ML-r²SCAN+rVV10 with HSE06 band edges gives the 1L GaTe/Rh(111) interface (remark: this method failed a lab check) an electron barrier of 0.87 eV.

ML-r²SCAN+rVV10 predicts that amorphous Ta77Te17Hf6 oxide (remark: a learned potential made the glass) has a formation energy of -2.77 eV/atom.

ML-r2SCAN gives rhombohedral yttrium aluminum nitride Y$_4$AlN$_2$ in R$\bar{3}$m a shear modulus of 48.7 GPa.

ML-r2SCAN predicts that tetragonal Y$_3$ZrIr$_4$ intermetallic in P4/mmm has a phonon-limited resistivity at 300 K of 9.9 μΩ cm.

ML-r²SCANh predicts that orthorhombic titanium tin oxide Ti$_3$Sn$_7$O$_{20}$ in Cmmm (remark: without LO-TO splitting) has a top optical phonon of 805 cm-1.

ML-r2SCAN predicts that the Al(W) alloy at 550 K has a free energy of segregation to grain boundaries of -0.36 eV.

ML-r2SCAN predicts that Te4PtRh3 in P4/mmm has a shear modulus of 31.0 GPa.

ML-HSE06 gives substitutional Co on the Cu site ($\mathrm{Co_{Cu}}$) in orthorhombic barium copper titanium sulfide BaCuTiS$_3$ in Cmcm (remark: further charges may be stable) a transition level above valence band (0/-1) of 1.48 eV.

ML-r2SCAN predicts that orthorhombic Sc$_2$ZnGa$_4$ intermetallic in Cmcm has an estimated band gap of 0.00 eV.

ML-r²SCAN+D3 gives a-Ge$_{43}$As$_{36}$Sb$_{21}$ (remark: a learned potential made the glass) a formation energy of 0.00 eV/atom.

ML-r2SCAN gives a neutral O vacancy ($\mathrm{V_{O}}$) in orthorhombic barium molybdenum oxide Ba$_2$MoO$_5$ in Pnma (under oxygen-rich conditions) a defect formation energy of 4.19 eV.

ML-r²SCAN+rVV10 with HSE06 band edges gives Fm-3m TiN(100) on I4/mmm Ba3In2O6(001) (remark: this method failed a lab check) an electron barrier of -0.49 eV.